Estimates for ideal, clean interfaces

[ML-estimated r2SCAN+rVV10] Be(0001) coating on TaN-terminated Ta₂N(11−21) (remark: this method has passed no lab check, and failed one on pairs that react): reversible work per unit area to separate the interface into two free surfaces = 3.67 J/m^2
[ML-estimated r2SCAN+rVV10] Ru(0001) on K-ended KMgF3(001) (cubic perovskite structure) (remark: this method failed a lab check: a work of adhesion's change between two substrates): reversible work per unit area to separate the interface into two free surfaces = 0.36 J/m^2